Approximate values: calculated results with some random noise added.

What does approximate PBE0 give for the (4+/2+) charge transition level above the VBM of a nearest-neighbor F_{O}–N_{O} pair in ZrHfO4 (Pc, an ordered alloy)? 2.54 eV.
Note that the approximate r²SCAN (2+/+) charge transition level above the VBM for a nearest-neighbor C_{Si}–N_{i} pair in 4H-SiC (remark: C_Si–N_i(+2) can rearrange into a lower defect; the host may rearrange around C_Si–N_i(+2); C_Si–N_i(+1) can rearrange into a lower defect; the host may rearrange around C_Si–N_i(+1); C_Si–N_i can rearrange into a lower defect) is 0.7 eV.
According to approximate r²SCAN, the (2+/0) charge transition level above the VBM for a nearest-neighbor C_{N}–C_{N} pair in wurtzite AlN (P6_3mc) equals about 1.0 eV.
The approximate r²SCAN (0/−) charge transition level above the VBM for a nearest-neighbor C_{N}–Ga_{Al} pair in wurtzite AlN (P6_3mc) is 0.71 eV.
With the approximate r²SCAN functional, the (0/−) charge transition level above the VBM for a nearest-neighbor Ge_{C}–N_{C} pair in diamond (C) works out to 3.49 eV.
Here the (+/0) charge transition level above the VBM for a nearest-neighbor Mo_{W}–Va_{W} pair in 2H-WSe2 (P6_3/mmc) (remark: at or just beyond a band edge in HSE06) is given by approximate r²SCAN as about 0.51 eV.
Method: approximate r²SCAN; property: (0/−) charge transition level above the VBM; structure: Pt on Si's site next to Te on Si's site in diamond cubic Si (Fd-3m) (remark: at or just beyond a band edge in HSE06); value: 0.41 eV.
System: a nearest-neighbor Li_{Ga}–Zn_{Ga} pair in wurtzite GaN (P6_3mc) (remark: the host may rearrange around Li_Ga–Zn_Ga(+1); a lower state of Li_Ga–Zn_Ga(+1) may be missing; the host may rearrange around Li_Ga–Zn_Ga(0)); functional: approximate r²SCAN; (+/0) charge transition level above the VBM: about -0.36 eV.
The (0/−) charge transition level above the VBM obtained with approximate HSE06 for a nearest-neighbor B_{C}–Be_{C} pair in C (Fd-3m) is about 0.82 eV.
